Ag2BeGeS4 (I-4, #82) by ML-r²SCAN → hole mass (along c) 1.09 m_e
Sr3Al2Ga3Cu2Bi3O17 (Cmcm, #63) by ML-r²SCAN → estimated least direct gap 1.57 eV
HfTa2B6 (P6/mmm, #191) by ML-r²SCAN → plasmonic quality −ε1/ε2 at 633 nm 0.79
V8H14Cl4OS (P-1, #2) by ML-HSE06 → estimated band gap with spin-orbit coupling 1.59 eV